1. tetragonal yttrium molybdenum ruthenium boride Y2MoRu5B2 in P4/mbm, tetragonal, (201) surface: ML-r2SCAN work function 3.82 eV
2. monoclinic hafnium niobium gallium carbide Hf2Nb4Ga3C3 in C2/c, monoclinic: ML-r2SCAN predicted bandgap energy 0.00 eV